{"formula": "NiHf15O32", "sg": "P1", "case": "Ni on Hf's site, in the growth that favours it most", "xc": "ML-r2SCAN with HSE06 band edges", "remark": "further charges may be stable", "formation energy (E_F = E_g/2) [eV]": 2.22}
{"formula": "Y2CI2", "sg": "R-3m", "case": "interstitial H atom", "xc": "an ML model of the study of a defect (r2SCAN+rVV10, against HSE06's band edges)", "remark": "further charges may be stable", "ΔH_f of the defect at E_F = E_VBM + E_g/2 in its most favorable growth limit [eV]": -0.06}
{"formula": "Li2MgBr4", "sg": "Cmmm", "case": "Ni-for-Li substitution, growth conditions giving the lowest defect formation energy", "xc": "ML-r2SCAN with HSE06 band edges", "remark": "further charges may be stable", "formation energy (E_F = E_g/2) [eV]": 0.81}
{"formula": "BeCN2", "sg": "Pna21", "case": "interstitial H", "xc": "an ML model of the study of a defect (r2SCAN, against HSE06's band edges)", "remark": "further charges may be stable", "ΔH_f of the defect at E_F = E_VBM + E_g/2 in its most favorable growth limit [eV]": 3.32}
{"formula": "Zn2Si2As3P", "sg": "C2", "case": "Fe-for-Zn substitution, growth conditions giving the lowest defect formation energy", "xc": "ML-r2SCAN with HSE06 band edges", "remark": "further charges may be stable", "formation energy (E_F = E_g/2) [eV]": 1.02}
{"formula": "Sr3Ti2O7", "sg": "I4/mmm", "case": "Cu on Sr's site", "xc": "an ML model of the study of a defect (r2SCAN, against HSE06's band edges)", "remark": "further charges may be stable", "ΔH_f of the defect at E_F = E_VBM + E_g/2 in its most favorable growth limit [eV]": 1.82}
{"formula": "La2O2(O2)", "sg": "Immm", "case": "N-for-O substitution, growth conditions giving the lowest defect formation energy", "xc": "ML-r2SCAN+rVV10 with HSE06 band edges", "remark": "further charges may be stable", "formation energy (E_F = E_g/2) [eV]": 3.21}
{"formula": "SrLaInO4", "sg": "Pca2_1", "case": "Pd-for-In substitution, growth conditions giving the lowest defect formation energy", "xc": "ML-r2SCAN with HSE06 band edges", "remark": "further charges may be stable", "formation energy (E_F = E_g/2) [eV]": 0.82}